Within ML-r2SCAN, the crystalline ZrTiC2–amorphous HfO2 interface (remark: a learned potential made the glass; this method failed a lab check) is found to have an effective workfunction Φ_eff of 4.67 eV.
Within ML-r2SCAN, the largely disordered Zr3Ni–amorphous HfO2 interface (remark: a learned potential made the glass; this method failed a lab check) is found to have an effective workfunction Φ_eff of 3.56 eV.
Within ML-r2SCAN, the crystalline NiNb–amorphous SiO2 interface (remark: a learned potential made the glass; this method failed a lab check) is found to have an effective workfunction Φ_eff of 4.09 eV.
largely disordered Rh3Ca on amorphous HfO2 was studied in ML-r2SCAN (remark: a learned potential made the glass; this method failed a lab check), where its effective workfunction Φ_eff equals 4.06 eV.
Within ML-r2SCAN, the Ta3Sb–amorphous ZrO2 interface (remark: a learned potential made the glass; this method failed a lab check) is found to have an effective workfunction Φ_eff of 4.14 eV.
NbY on amorphous ZrO2 was studied in ML-r2SCAN (remark: a learned potential made the glass; this method failed a lab check), where its effective workfunction Φ_eff equals 3.57 eV.
Within ML-r2SCAN, the BaCu–amorphous ZrO2 interface, interfacial oxygen 4.5 nm⁻² (remark: a learned potential made the glass; this method failed a lab check) is found to have an effective workfunction Φ_eff of 3.53 eV.
crystalline Zr3MoC4 on amorphous ZrO2 with 7 O/nm² between them was studied in ML-r2SCAN (remark: a learned potential made the glass; this method failed a lab check), where its effective workfunction Φ_eff equals 3.81 eV.
Within ML-r2SCAN, the crystalline MnScN2–amorphous HfO2 interface (remark: a learned potential made the glass; this method failed a lab check) is found to have an effective workfunction Φ_eff of 3.93 eV.
Within ML-r2SCAN, the crystalline BeWC2–amorphous HfO2 interface (remark: a learned potential made the glass; this method failed a lab check) is found to have an effective workfunction Φ_eff of 4.40 eV.
crystalline V3MoN4 on amorphous ZrO2 with 4.5 O/nm² between them was studied in ML-r2SCAN (remark: a learned potential made the glass; this method failed a lab check), where its effective workfunction Φ_eff equals 5.04 eV.
the largely disordered Zn3Ir–amorphous HfO2 interface was studied in ML-r2SCAN (remark: a learned potential made the glass; this method failed a lab check), where its effective workfunction Φ_eff equals 4.00 eV.
Within ML-r2SCAN, crystalline Mo3AlC4 on amorphous ZrO2 with 4.5 O/nm² between them (remark: a learned potential made the glass; this method failed a lab check) is found to have an effective workfunction Φ_eff of 4.02 eV.
the LuRu–amorphous Al2O3 interface was studied in ML-r2SCAN (remark: a learned potential made the glass; this method failed a lab check), where its effective workfunction Φ_eff equals 3.51 eV.
Within ML-r2SCAN, the crystalline Zr3RuC4–amorphous Al2O3 interface (remark: a learned potential made the glass; this method failed a lab check) is found to have an effective workfunction Φ_eff of 3.93 eV.
HfRu on amorphous Al2O3 with 7 O/nm² between them was studied in ML-r2SCAN (remark: a learned potential made the glass; this method failed a lab check), where its effective workfunction Φ_eff equals 4.26 eV.
Within ML-r2SCAN, Ru3Lu on amorphous Al2O3 (remark: a learned potential made the glass; this method failed a lab check) is found to have an effective workfunction Φ_eff of 3.87 eV.
Within ML-r2SCAN, the Ga3Hf–amorphous ZrO2 interface (remark: a learned potential made the glass; this method failed a lab check) is found to have an effective workfunction Φ_eff of 3.92 eV.
Within ML-r2SCAN, the Hf3Ni–amorphous HfO2 interface, interfacial oxygen 4.5 nm⁻² (remark: a learned potential made the glass; this method failed a lab check) is found to have an effective workfunction Φ_eff of 3.53 eV.
Within ML-r2SCAN, the largely disordered AlY–amorphous ZrO2 interface, interfacial oxygen 7 nm⁻² (remark: a learned potential made the glass; this method failed a lab check) is found to have an effective workfunction Φ_eff of 3.45 eV.
Within ML-r2SCAN, the Pt3W–amorphous HfSiO4 interface (remark: a learned potential made the glass; this method failed a lab check) is found to have an effective workfunction Φ_eff of 5.04 eV.
Within ML-r2SCAN, the Co3Ba–amorphous ZrO2 interface, interfacial oxygen 7 nm⁻² (remark: a learned potential made the glass; this method failed a lab check) is found to have an effective workfunction Φ_eff of 3.71 eV.
Within ML-r2SCAN, the crystalline VRu–amorphous ZrO2 interface (remark: a learned potential made the glass; this method failed a lab check) is found to have an effective workfunction Φ_eff of 4.05 eV.
Within ML-r2SCAN, the MgSc–amorphous HfO2 interface (remark: a learned potential made the glass; this method failed a lab check) is found to have an effective workfunction Φ_eff of 3.29 eV.
the crystalline Tc3RhRu4–amorphous HfO2 interface, interfacial oxygen 4.5 nm⁻² was studied in ML-r2SCAN (remark: a learned potential made the glass; this method failed a lab check), where its effective workfunction Φ_eff equals 4.86 eV.
Within ML-r2SCAN, the PtSi–amorphous Al2O3 interface, interfacial oxygen 2 nm⁻² (remark: a learned potential made the glass; this method failed a lab check) is found to have an effective workfunction Φ_eff of 4.62 eV.
CrIr on amorphous ZrO2 was studied in ML-r2SCAN (remark: a learned potential made the glass; this method failed a lab check), where its effective workfunction Φ_eff equals 4.44 eV.
Within ML-r2SCAN, the HfV–amorphous Al2O3 interface (remark: a learned potential made the glass; this method failed a lab check) is found to have an effective workfunction Φ_eff of 3.60 eV.
the crystalline Ti3Fe–amorphous HfO2 interface was studied in ML-r2SCAN (remark: a learned potential made the glass; this method failed a lab check), where its effective workfunction Φ_eff equals 3.65 eV.
Within ML-r2SCAN, the Y3Nb–amorphous HfSiO4 interface (remark: a learned potential made the glass; this method failed a lab check) is found to have an effective workfunction Φ_eff of 3.70 eV.
Within ML-r2SCAN, crystalline ZrC on amorphous ZrO2 (remark: a learned potential made the glass; this method failed a lab check) is found to have an effective workfunction Φ_eff of 4.39 eV.
the Cd3Al–amorphous HfO2 interface was studied in ML-r2SCAN (remark: a learned potential made the glass; this method failed a lab check), where its effective workfunction Φ_eff equals 3.62 eV.